Machine-learning estimates for materials that may not exist:

At the ML-r²SCAN+rVV10 level, the (01-18) surface of Sb2SeS2 (space group R-3m) shows a surface energy of 0.3 J/m². According to ML-HSE, N(Se) in Ba2B4Se13 (space group P21/c) (remark: further charges may be stable) has a transition level above valence band (0/-1) of 0.8 eV. At the ML-r²SCAN level, AlSiNi8O (space group P-1) shows a shear modulus of 80 GPa. According to ML-r²SCAN+U, BaNi2TeO6 (space group P21/c) has a hole mass of 9 m_e. According to ML-r²SCAN, Ta3Si5Mo3As4W (space group Immm) has a bulk modulus of 204 GPa. At the ML-GGA-PBEsol level, La3Pd8Pt (space group R-3m) shows a bulk modulus of 138 GPa. At the ML-r²SCAN level, BiIrO3 (space group Pc) shows a bulk modulus of 140 GPa. At the ML-r²SCAN+rVV10 with HSE06 band edges level, monolayer MoSi2N4 on TiC(100) (remark: this method failed a lab check) shows an electron barrier of 0.8 eV. At the ML-r²SCAN+rVV10 with HSE06 band edges level, a BaMg2As2(0001)/CoAsS(010) junction shows a valence offset (film less substrate) of 0.5 eV. At the ML-r²SCAN+rVV10 level, amorphous Ba54Si46 oxide (remark: a learned potential made the glass) shows a Young's modulus of 50 GPa. At the ML-r²SCAN level, Zn3(BO3)(PO4) (space group Cm) shows a static dielectric constant of 10. According to ML-r²SCAN, the (111) surface of Zr2Cu2Al (space group Cmmm) has a work function of 4.0 eV. At the ML-r²SCAN level, palladium in tantalum at 850 K shows a free energy of segregation to grain boundaries of -0.5 eV. According to ML-HSE06+SOC, the ZnxCd1−xSe (x = 0.375)/MgS1−xSex (x = 0.9375) heterojunction, strained to InSb (001) (remark: this method failed a lab check) has a hole barrier from the first layer into the second of 0.8 eV. According to ML-r²SCAN+rVV10, Sr(0001) grown on MgTa2O6(101), coincidence cell 2 (remark: this method failed a lab check) has a work of separation of 1.5 J/m². At the ML-r²SCAN+rVV10 level, amorphous Al62Y16Nb12La10 oxide (remark: a learned potential made the glass) shows a Young's modulus of 121 GPa.